Crystal	Space group	System	Functional	Remark	Result
Bi	Fm-3m	dilute Cu solute	ML-r²SCAN	-	enthalpy of solution from the pure element 1.1 eV
(211)-oriented Pd₂C surface	Pnnm	-	ML-r²SCAN	-	work function Φ 4.9 eV
CuFeO3	P212121	-	ML-r2SCAN+U+rVV10	-	estimated Eg 0.5 eV
interface between PbLu and a-Al₂O₃	-	-	ML-r²SCAN	a learned potential made the glass; this method failed a lab check	EWF 3.4 eV